Q: What does ML-r²SCAN give for the (001) surface of Zr6Bi2Ir3Rh8 (space group Immm)?
A: The surface formation energy is 0.46 J/m².

Task: estimate the ML-r²SCAN result for Y6Mg23Ga (space group Fm-3m).
Answer: compression modulus 43.2 GPa

Q: What does ML-r²SCAN give for NdCu2Zn (space group R-3m)?
A: The compression modulus is 83 GPa.

Task: estimate the ML-HSE result for C_O in GeSe2O6 (space group No. 205) (remark: further charges may be stable).
Answer: (-1/0) level relative to the valence band maximum 3.88 eV

Task: estimate the ML-r²SCAN result for a (010) slab of barium lead germanide (BaPbGe) (space group No. 63).
Answer: electron work function 2.66 eV

Task: estimate the ML-r²SCAN result for the crystalline WRu/a-ZrO2 interface, interfacial oxygen 2 nm⁻² (remark: a learned potential made the glass).
Answer: unrelaxed work of separation 3.02 J/m²

Task: estimate the ML-r2SCAN+rVV10 result for C5H4MgBr (space group No. 43).
Answer: effective mass of a hole (m*h) 6.0 m₀

Task: estimate the ML-r²SCAN result for Zn2NiAs2Rh (space group No. 35).
Answer: compression modulus 125 GPa